Machine-learning estimates, not calculations

At the ML-r²SCAN+rVV10 level, Ni3B(010) deposited on Ti6O(0001) shows a work of separation of 5.72 J/m².
At the ML-r²SCAN+rVV10 level, Cu2O(111) deposited on RbSmO2(0001) shows a work of separation of 0.52 J/m².
According to ML-r²SCAN+rVV10, Ti8C5(01-12) deposited on Ir3Si4(100) has a work of separation of 3.36 J/m².
According to ML-r²SCAN+rVV10, BP(110) deposited on SiC2N4(100) has a work of separation of 1.02 J/m².
According to ML-r²SCAN+rVV10, PrH2(110) deposited on MgAl2O4(100) (remark: this method failed a lab check: work of separation) has a work of separation of 1.92 J/m².
According to ML-r²SCAN+rVV10, Fm-3m Pb(110) on P-3m1 MgCl2(0001) (remark: this method failed a lab check: work of separation) has a work of separation of 0.19 J/m².
According to ML-r²SCAN+rVV10, P6/mmm YGa2(10-11) on R-3m B6As(01-12) (remark: this method failed a lab check: work of separation) has a work of separation of 2.34 J/m².
At the ML-r²SCAN+rVV10 level, PtS2(0001) deposited on BP(110) shows a work of separation of 0.3 J/m².
At the ML-r²SCAN+rVV10 level, Ni3Sn4(100) deposited on Co2MnGa(100) shows a work of separation of 3.55 J/m².
At the ML-r²SCAN+rVV10 level, Pmmn Cu3Al(100) on Pm-3m TiRu(110) shows a work of separation of 3.99 J/m².
According to ML-r²SCAN+rVV10, CuAl(001) deposited on SrHfO3(001) (remark: this method failed a lab check: work of separation) has a work of separation of 1.65 J/m².
At the ML-r²SCAN+rVV10 level, Pa(110) deposited on LaAsTe(001) (remark: this method failed a lab check: work of separation) shows a work of separation of 1.88 J/m².